Machine-learning estimates for real and hypothetical materials:

[ML-r2SCAN meta-GGA] a-Al2O3-SiO2 (27.6 mol% SiO2, balance Al2O3) (remark: a learned potential made the glass): energy of formation = -3.08 eV atom⁻¹